A fitted model's guesses for known or invented materials

According to ML-r2SCAN, P2ScAg [Imm2, no. 44] has a wavelength at the reflectance minimum of 552 nm.
According to ML-r2SCAN, Cu4ZnAl [Pmmn, no. 59] has a wavelength at the reflectance minimum of 470 nm.